Machine-learning estimates for possibly hypothetical materials

We ran ML-r2SCAN on Ca11V9In9Cu3Mo4 [I4mm] and found that its B0 is 51.9 GPa.
When the interface of Ca0.5Pb0.5Zr0.5Sn0.5O3 with K0.5Ag0.5Ta0.75Sb0.25O3 grown on NaSbO3(001) is calculated with an ML model of a dielectric-dependent hybrid with spin–orbit coupling (remark: this method failed a lab check), the valence band offset of Ca0.5Pb0.5Zr0.5Sn0.5O3 with respect to K0.5Ag0.5Ta0.75Sb0.25O3 is 1.01 eV.
When Ni8H24Br2CuN4O8 [P-1] is calculated with ML-HSE06, the estimated VBM–CBM gap is 3.11 eV.
We ran ML-r2SCAN+rVV10 on Ce (001) deposited on Ta2O5 (111) (B-type pentoxide structure) (remark: this method failed a lab check) and found that its ideal work of separation (W_sep) is 2.07 J/m2.
We ran ML-r2SCAN+rVV10 on In4SnCa2S6 [Cm] and found that its enthalpy of formation is -1.10 eV per atom.
We ran ML-r2SCAN+rVV10 on In (101) [I4/mmm] on LaNi2 (111) [Fd-3m], fit 2 (remark: this method failed a lab check) and found that its separation work is 2.25 J/m2.
We ran ML-HSE06 on amorphous Ge19Si13S50Se18 (remark: a learned potential made the glass) and found that its estimated Eg excluding tail states is 2.93 eV.
When PbNd2Si2Se8 [Cc] is calculated with ML-r2SCAN+rVV10 (remark: without LO-TO splitting), the highest phonon wavenumber at q = 0 (without LO–TO splitting) is 454 cm^-1.
When the (001) surface of CsLiAuSbS4 [P-421m] is calculated with ML-r2SCAN+rVV10, the E_vac − E_VBM is 3.93 eV.
We ran ML-r2SCAN with HSE06's shift on B18.8Si16.1Ba9.9O24.8N30.4 glass (remark: a learned potential made the glass; this method failed a lab check) and found that its estimated Tauc gap energy ET is 4.46 eV.
When Cu3TaS4 (110) [P-43m] on MoSe2 (0001) [P6_3/mmc] is calculated with ML-r2SCAN+rVV10 (remark: this method failed a lab check), the separation work is 0.42 J/m2.
When a (221)-oriented Cl5Ge3 surface [Cmmm] is calculated with ML-r2SCAN, the E_surf is 0.03 J/m2.
When Bi2MgTiO6 [R3] is calculated with ML-HSE06, the ε(0) is 42.1.
We ran ML-r2SCAN with HSE06's shift on AsSbSe glass (atomic ratio As:Sb:Se = 22:41:37) (remark: a learned potential made the glass; this method failed a lab check) and found that its estimated Tauc gap energy ET is 0.75 eV.
We ran ML-r2SCAN on SbSe glass (atomic ratio Sb:Se = 11:89) (remark: a learned potential made the glass) and found that its static relative permittivity is 11.7.
When a (111)-oriented NdPd2Si2 surface [I4/mmm] is calculated with an ML model of the study of adsorption in HSE06+D4 (starting from r2SCAN's structures), the HSE06-D4 adsorption energy of CO is -1.23 eV.